Estimates, from a fitted model

# ML-estimated room-temperature thermal conductivity [W/(m K)]; ML-estimated bulk modulus K [GPa]; ML-estimated highest phonon frequency [cm⁻¹]; ML-estimated Young's modulus [gigapascals]; ML-estimated melting point [K]
LiCrSe2 1.75 52 311 79 1345
Nb0.5Sb1.5Pb4O9 1.08 67 783 78 1303
CeOSbS2 0.91 68 481 75 1413
V2Ge2S7 2.72 34.9 472 57 1252
KSc3 12.3 24.8 234 29.4 1111
Te0.29Se0.71 1.35 17.7 215 34.9 600
SbCrSe (P213, cubic) 2.58 59 263 82 1217
CaCdBi2 19.8 38.5 151 47.5 900
Ba3Zr2Se7 0.69 56 261 65 1704
PrNiSb 7.3 82 201 99 1553
Fe2.18Ti0.82O4 (Fd-3m, cubic) 3.74 144 687 134 1724
CsEuS2O8 2.67 38.9 1219 51 1014
Li0.06Ag0.94BiSeO (P4/nmm, tetragonal) 0.58 73 420 69 1127
Sn0.75Hf0.25O2 26.8 209 791 265 2214
CaDy4H2S8 1.14 66 926 85 1488
Cs6Eu2AsAuO9 1.10 39.1 735 42.6 1241
molybdenum(II) bromide (MoBr2) 1.74 14.6 309 20.5 772
strontium hexafluorogermanate (SrGeF6) 2.54 30.1 643 47.9 888
BaCo2P6H4O14 (Pnma, orthorhombic) 2.22 39.3 2063 57 828
Ba3Al2Se6 0.80 33.6 388 43.8 1406
Cd2Si 7.4 63 208 83 854
Lu3Ga5O12 7.4 183 774 234 2114
CeYO3 3.21 141 535 168 2538
Sb2S5 1.70 18.3 429 31.0 681
Bi0.01Sb0.99 16.3 39.8 148 59 838
Na0.68Ag0.3InS0.12Te1.88 0.463 25.2 244 29.1 877
Rb2BiBr0.7I4.3O15 0.64 27.8 832 36.9 765
ScSbTe3 1.19 32.4 230 48.2 1194
BaHfSe3 0.87 62 246 72 1809
SrMg(CO3)2 3.14 83 1472 102 1340
Cd0.91Be0.09Se 2.83 56 384 45.8 1372